Surrogate-model predictions

crystal & case & method & binding energy for neutral pair from neutral constituents (positive if bound) [eV] \\
\hline
Si (silicon) & C–Cr defect pair (C$_\text{i}$–Cr$_\text{i}$) & ML-predicted HSE06 hybrid DFT & 2.21 \\